Calculated results with some random noise added

Formula & Space group & System & Method & Remark & Result \\
\hline
4H-silicon carbide & - & Ga_Si–Va_Si complex & approximate HSE06 hybrid DFT & Ga_Si–v_Si(-1) can rearrange into a lower defect; Ga_Si–v_Si can rearrange into a lower defect & transition level above valence band (-1/-2) 0.85 eV \\
HZO & Pc, monoclinic & N_O defect, ordered alloy & approximate HSE06 hybrid DFT & the host may rearrange around N_O(+7); N_O(+7) may not be converged; the host may rearrange around N_O(+5); N_O(+5) may not be converged & transition level above valence band (+7/+5) 0.42 eV \\
monoclinic hafnia & P21/c, monoclinic & Ti_Hf–F_i complex & approximate HSE06 hybrid DFT & Ti_Hf–F_i can rearrange into a lower defect & transition level above valence band (-1/-2) 4.12 eV \\
α-aluminum oxide & - & C_O–F_O complex & approximate HSE06 hybrid DFT & - & transition level above valence band (+1/0) 2.51 eV \\
diamond cubic silicon & - & Au_Si–Na_i complex & approximate HSE06 hybrid DFT & - & transition level above valence band (+1/0) 0.21 eV \\
low quartz (silicon dioxide) & - & Ge_Si–S_O complex & approximate HSE06 hybrid DFT & the host may rearrange around Ge_Si–S_O(-2) & transition level above valence band (-1/-2) 6.58 eV \\
2H-molybdenum disulphide & P63/mmc, hexagonal & F_S–Re_Mo complex & approximate HSE06 hybrid DFT & - & transition level above valence band (0/-1) 1.51 eV \\
boron nitride & F-43m, cubic & S_N defect & approximate HSE06 hybrid DFT & at or just beyond a band edge in HSE06 & transition level above valence band (+1/-1) 5.91 eV \\